Estimated by a model fitted to DFT

formula & space group & system & functional & result \\
\hline
SiC & P63mc & Mn atom at an interstitial site, q = +2, 4H & estimated r2SCAN & hopping barrier for long-range diffusion 2.74 eV \\
ZnTe & - & Pt_i^+1, zinc-blende & ML-r2SCAN & hopping barrier for long-range diffusion 0.46 eV \\
Si3N4 & P63/m & +1 state of Ti interstitial, β-phase & ML-HSE06 & migration barrier 0.9 eV \\
BAs & F-43m & -1 state of H on interstitial sites, zinc-blende & ML-predicted r2SCAN & hopping barrier for long-range diffusion 1.12 eV \\
HfSiO4 & I41/amd & Ta migration by the interstitial mechanism, zircon-type, charge +3 & estimated r2SCAN & migration barrier 0.63 eV \\
Al2O3 & - & diffusing Pd interstitials carrying total charge +1, corundum & estimated HSE06 & hopping barrier for long-range diffusion 1.93 eV \\
BeO & P63mc & Ta migration by the interstitial mechanism, wurtzite, charge +3 & surrogate r2SCAN & hopping barrier for long-range diffusion 2.28 eV \\
zinc-blende ZnSe & - & interstitially diffusing Ni [+2] & ML-predicted r2SCAN & hopping barrier for long-range diffusion 0.56 eV \\
MgO & Fm-3m & P_O bound to a nearest-neighbour O vacancy, q = -1, rock-salt & ML-HSE06 & diffusion barrier 4.99 eV \\
zinc-blende ZnS & - & Zr(i) in the +4 charge state & estimated r2SCAN & hopping barrier for long-range diffusion 1.74 eV \\
C & Fd-3m & interstitial Zr diffusion, diamond-cubic, charge +2 & ML-estimated r2SCAN & migration barrier 2.43 eV \\
ZnO & - & Mo_i(+3), wurtzite & surrogate r2SCAN & rate-limiting migration barrier 1.25 eV \\
monoclinic zirconium(IV) oxide & - & vanadium diffusing interstitially, q=+4 & ML-estimated r2SCAN & migration barrier 2.18 eV \\
CoSi2 & Fm-3m & lutetium hopping via vacancies, fluorite-type, on Si's site, paired with a vacancy of Si & ML-predicted r2SCAN & energy barrier for diffusion (excluding formation) 2.26 eV \\
CdTe & F-43m & migration of interstitial Si, zinc-blende, charge +2 & ML-estimated r2SCAN & migration barrier 0.67 eV \\
TaN & - & Cd_Ta with a neighbouring V_Ta, WC-type & ML-r2SCAN & kinetic barrier to long-range diffusion 3.26 eV \\
germanium & - & mobile interstitial Ta with charge +3 & surrogate HSE06 & energy barrier for diffusion (excluding formation) 1.57 eV \\
In2O3 & Ia-3 & Nb migration by the vacancy mechanism, bixbyite, on In's site, paired with a vacancy of In, charge -1 & ML-HSE06 & migration barrier 3.17 eV \\
GaAs & - & Bi in interstitial configuration [+1], zinc-blende & ML-r2SCAN & migration energy 1.05 eV \\
AlAs & - & Nb_Al-V_Al pair [-1], zinc-blende & ML-estimated r2SCAN & energy barrier for diffusion (excluding formation) 2.05 eV \\
SnO & - & Mg interstitial with charge +2, tetragonal & estimated r2SCAN & migration barrier 0.64 eV \\
Si & Fd-3m & Si-site Co with an adjacent Si vacancy in charge state -2, diamond-cubic & ML-r2SCAN & long-range migration barrier 1.35 eV \\
W & - & Ge substituting W and migrating via a W vacancy, bcc & ML-estimated r2SCAN & migration energy 2.2 eV \\
InP & F-43m & interstitial nickel diffusion, zinc-blende, charge 0 & ML-HSE06 & hopping barrier for long-range diffusion 0.71 eV \\